Learned estimates of DFT results for known or invented materials (not calculations).

1. Cs5Pa5HgBi4 [Immm]: ML-HSE estimated VBM–CBM gap 0.00 eV
2. Pb15Zr16SiO48 [P1]: ML-HSE estimated VBM–CBM gap 2.69 eV
3. KPaTeSeS [P-1]: ML-HSE estimated VBM–CBM gap 1.63 eV
4. Ca3Tb2Ir3O14 [C2/m]: ML-HSE (remark: 4f levels left out) estimated VBM–CBM gap 0.18 eV
5. CdZn19Sn20N40 [P-4]: ML-HSE estimated VBM–CBM gap 1.13 eV
6. CsMn(HSO4)(SO4)·2H2O [P1]: ML-HSE estimated VBM–CBM gap 5.90 eV
7. Sr4UB12H8 [P2/c]: ML-HSE estimated VBM–CBM gap 0.33 eV
8. Si3B3P3H16 [I2_12_12_1]: ML-HSE estimated VBM–CBM gap 5.94 eV
9. Ca2Al3Se6 [I-43m]: ML-HSE estimated VBM–CBM gap 1.43 eV
10. RbYNiSe3 [C2/m]: ML-HSE estimated VBM–CBM gap 1.77 eV
11. Ba2SnIrO6 [P4_2nm]: ML-HSE estimated VBM–CBM gap 1.14 eV
12. Ra2Th2SbP3 [P-1]: ML-HSE estimated VBM–CBM gap 0.51 eV
13. CsTlPbCl4 [Pmmm]: ML-HSE estimated VBM–CBM gap 3.33 eV
14. Fr2Pd3Te4 [Fmmm]: ML-HSE estimated VBM–CBM gap 1.26 eV
15. C7H7N3O2S [P-1]: ML-GW (G₀W₀@r2SCAN) estimated VBM–CBM gap 4.84 eV
16. MnYZr2S6 [R3]: ML-HSE estimated VBM–CBM gap 0.04 eV